Estimated by a model fitted to DFT

Compound  Method  Remark  Work of separation [J/m2]
Nb3B2(100)/Ni2Si(101) junction  surrogate r2SCAN+rVV10  -  4.58
MgPd(100)/Sr2Si(100) junction  surrogate r2SCAN+rVV10  this method failed a lab check: work of separation  1.84
GaAs(110)/MgI2(0001) junction  surrogate r2SCAN+rVV10  -  0.18
Ga3PO7(11-20)/Rb2CaH4(001) junction  surrogate r2SCAN+rVV10  -  1.38
I41md NbP(101) on Pm-3m Ti3AlC(110)  surrogate r2SCAN+rVV10  -  4.65
Cmc21 Sr2Nb2O7(010) on F-43m CuBr(110)  surrogate r2SCAN+rVV10  -  0.57
Ir(001) on ZrSiO4(101) (zircon structure)  surrogate r2SCAN+rVV10  this method failed a lab check: a work of adhesion's change between two substrates  1.6
Sr-terminated SrSnO3(010) with a Cu3Au(111) overlayer  surrogate r2SCAN+rVV10  this method failed a lab check: a work of adhesion's change between two substrates  0.91
TiAl(001)/NdHg(110) junction  surrogate r2SCAN+rVV10  -  2.76
Ca(100)/HfW2(111) junction  surrogate r2SCAN+rVV10  -  2.38
NdAlO3(10-14)/BaF2(110) junction  surrogate r2SCAN+rVV10  -  0.89
P4/mmm TiAl(001) on R3m Ga3PO7(11-20)  surrogate r2SCAN+rVV10  this method failed a lab check: work of separation  3.9
TiRu(111)/Y4C5(110) junction  surrogate r2SCAN+rVV10  -  3.1
V(110) on SiO2(001) (α-cristobalite structure)  surrogate r2SCAN+rVV10  this method failed a lab check: a work of adhesion's change between two substrates  3.17
TiSi2(010) (Cmcm)/GeS(100) junction  surrogate r2SCAN+rVV10  this method failed a lab check: work of separation  1.59
BaMoO3(100)/Co2MnAl(100) junction  surrogate r2SCAN+rVV10  -  4.08
P-4m2 AlInP2(100) [zincblende (110)] on P-1 Te3SeO8(001)  surrogate r2SCAN+rVV10  -  0.48
InGaP2(100) [zincblende (110)]/BaHI(001) junction  surrogate r2SCAN+rVV10  -  0.2
YPt3(100)/Ru5Si3(010) junction  surrogate r2SCAN+rVV10  -  4.23
ThSe(100)/MnTiO3(01-12) junction  surrogate r2SCAN+rVV10  this method failed a lab check: work of separation  1.46
FeAl3Si2(001)/LaRh(010) junction  surrogate r2SCAN+rVV10  -  2.37
Mo(110)/SrBi2O4(100) junction  surrogate r2SCAN+rVV10  this method failed a lab check: work of separation  1.22
CoAl(110)/YVO4(100) junction  surrogate r2SCAN+rVV10  this method failed a lab check: work of separation  1
Ta2N(0001)/Ti6O(0001) junction  surrogate r2SCAN+rVV10  -  7.23
YZn(100)/NaInS2(10-11) junction  surrogate r2SCAN+rVV10  this method failed a lab check: work of separation  2.62
Ni(111) on LaB6(111) (calcium hexaboride structure)  surrogate r2SCAN+rVV10  this method has passed no lab check, and failed one on pairs that react  2.87
monoclinic MoO2(100)/NaF(100) junction  surrogate r2SCAN+rVV10  this method failed a lab check: work of separation  0.74
AcH2(111)/rhombohedral Al2O3(0001) junction  surrogate r2SCAN+rVV10  this method failed a lab check: work of separation  1.51
V3Si(110)/cubic ZnS(110) junction  surrogate r2SCAN+rVV10  this method failed a lab check: work of separation  2.52
SrGa4(101)/LaP(100) junction  surrogate r2SCAN+rVV10  this method failed a lab check: work of separation  1.25
FeRh(111)/K3P(0001) junction  surrogate r2SCAN+rVV10  this method failed a lab check: work of separation  0.95
CaMg2As2(10-11)/TlBiTe2(01-12) junction  surrogate r2SCAN+rVV10  -  0.45